Surrogate-model predictions for real and hypothetical materials (not calculations).

[ML-HSE06 with spin–orbit coupling] Al0.1875Ga0.8125As0.9375Sb0.0625/Ga0.625In0.375As heterojunction on GaP0.5Sb0.5(001) (remark: this method failed a lab check): conduction band lineup (In0.375Ga0.625As measured from Al0.1875Ga0.8125As0.9375Sb0.0625) = -0.38 eV
[ML-HSE06 with spin–orbit coupling] GaSb/In0.3125Al0.6875As0.875P0.125 heterojunction on In0.375Ga0.625As(001) (remark: this method failed a lab check): conduction band lineup (In0.3125Al0.6875As0.875P0.125 measured from GaSb) = -0.04 eV
[ML-HSE06 with spin–orbit coupling] Ga0.6875In0.3125N/In0.0625Al0.875Ga0.0625N heterojunction on GaN(0001) (remark: this method failed a lab check): conduction band lineup (In0.0625Al0.875Ga0.0625N measured from In0.3125Ga0.6875N) = 1.70 eV
[ML-HSE06 with spin–orbit coupling] AlAs/Al0.875Ga0.125As0.3125Sb0.6875 heterojunction on In0.25Ga0.75P(001) (remark: this method failed a lab check): conduction band lineup (Al0.875Ga0.125As0.3125Sb0.6875 measured from AlAs) = -0.12 eV
[ML-HSE06 with spin–orbit coupling] InP/Si0.65625Ge0.34375 on Ge(110) (remark: this method failed a lab check): conduction band lineup (Si0.65625Ge0.34375 measured from InP) = -0.09 eV
[ML-HSE06 with spin–orbit coupling] In0.3125Ga0.6875As0.875Sb0.125/Sn0.125Si0.875 heterojunction on GaAs(110) (remark: this method failed a lab check): conduction band lineup (Si0.875Sn0.125 measured from In0.3125Ga0.6875As0.875Sb0.125) = -0.07 eV
[ML-HSE06 with spin–orbit coupling] GaP0.25As0.75/AlP0.0625As0.9375 heterojunction on InAs(001) (remark: this method failed a lab check): conduction band lineup (AlAs0.9375P0.0625 measured from GaAs0.75P0.25) = 0.43 eV
[ML-HSE06 with spin–orbit coupling] MgTe0.5625S0.4375/Ga0.75Al0.25Sb heterojunction on InP(001) (remark: this method failed a lab check): conduction band lineup (Al0.25Ga0.75Sb measured from MgS0.4375Te0.5625) = -0.21 eV
[ML-HSE06 with spin–orbit coupling] Ga0.9375Al0.0625As/ZnTe0.0625Se0.9375 heterojunction on GaAs(001) (remark: this method failed a lab check): conduction band lineup (ZnSe0.9375Te0.0625 measured from Al0.0625Ga0.9375As) = 0.06 eV
[ML-HSE06 with spin–orbit coupling] Ga0.0625Al0.9375Sb/AlSb0.75As0.25 heterojunction on InAs(001) (remark: this method failed a lab check): conduction band lineup (AlAs0.25Sb0.75 measured from Al0.9375Ga0.0625Sb) = -0.13 eV
[ML-HSE06 with spin–orbit coupling] MgSe0.1875Te0.8125/Zn0.125Mg0.875Te on CdTe(110) (remark: this method failed a lab check): conduction band lineup (Zn0.125Mg0.875Te measured from MgSe0.1875Te0.8125) = 0.14 eV
[ML-HSE06 with spin–orbit coupling] Cd0.5625Zn0.4375Se/Mg0.9375Zn0.0625Se heterojunction on Zn0.5Cd0.5Se(001) (remark: this method failed a lab check): conduction band lineup (Zn0.0625Mg0.9375Se measured from Zn0.4375Cd0.5625Se) = 0.93 eV